Predictions of a model fitted to DFT for known or invented materials.

ML-DFT-r2SCAN run on LaCa₂Ga₃ (space group #123) finished: imaginary dielectric function ε2 (interband only) at 0.5 eV = 35.3
ML-r2SCAN+rVV10 run on BiSnInCl₆ (space group #163) finished: estimated fundamental gap including spin–orbit effects = 1.50 eV